Properties predicted by machine learning for possibly hypothetical materials (not simulated directly).

With ML-r2SCAN, quasi-harmonic to first order, we obtain for Cd6O8Rh in Fm-3m an average linear CTE at 300 K (r2SCAN) of 10.4 ×10⁻⁶ K⁻¹. With ML-r2SCAN, we obtain for Ti6GeN in R-3m a bulk modulus B0 of 146 GPa. With ML-r2SCAN+rVV10, we obtain for amorphous Nb57In32Ag7Ta4 oxide (remark: a learned potential made the glass) a dens. of 5.51 g/cm3. With an ML model of a dielectric-dependent hybrid + spin-orbit coupling, we obtain for KNbO3/NaTaO3, pseudomorphic on PbZr0.75Ti0.25O3(001) (remark: this method failed a lab check) a conduction band offset of NaTaO3 with respect to KNbO3 of 0.85 eV. With ML-r2SCAN+rVV10, we obtain for MgBe4Te5 in I-4m2 a modulus of elasticity in shear of 31.5 GPa. Calculations on a Gd substitutional on Sr in AlB6O18ScSr6 in R-3 (at the allowed chemical potentials that minimize its formation energy) with ML-r2SCAN with HSE06 band edges (remark: further charges may be stable) yield a formation energy with the Fermi level at midgap of -0.56 eV. With ML-r2SCAN+rVV10, we obtain for a dilute Pt dopant in Sb in R-3m a dissolution energy from the elemental solute of 0.11 eV. With ML-r2SCAN, we obtain for Cl4NaY in P-43m an isotopically pure average lattice thermal conductivity at 300 K (r2SCAN, BTE) of 0.79 W m-1 K-1. With ML-r2SCAN+rVV10 with HSE06 band edges, we obtain for Ga(010) on Si2N2O(110) (sinoite structure) an n-type barrier height of 4.02 eV. Calculations on H5NO7S2 in P2_1/c with ML-r2SCAN+rVV10 yield a conduction-band effective mass of 0.59 m₀. Calculations on ZnGa2O4(110) [Fd-3m] covered by CsO(011) [Immm] with ML-r2SCAN+rVV10 with HSE06 band edges yield a valence band offset of CsO with respect to ZnGa2O4 of 3.44 eV. With ML-r2SCAN, we obtain for B2GeOs3Zr3 in P-62m a bulk modulus B0 of 246 GPa. With ML-r2SCAN, we obtain for amorphous (SiO2)0.589(SrO)0.358(La2O3)0.053 (remark: a learned potential made the glass) a per-atom formation energy of -3.18 eV per atom. Calculations on Pb(001) on YF3(001) (β-YF3 structure) with ML-r2SCAN+rVV10 with HSE06 band edges yield an n-type barrier height of 4.23 eV. Calculations on Pt(111)/NiGe(210) with ML-r2SCAN+rVV10 (remark: this method failed a lab check) yield a reversible work per unit area to separate the interface into two free surfaces of 3.22 J/m². Calculations on CuO6P2 in C2/m with ML-HSE06 yield a predicted band-gap energy of 4.19 eV.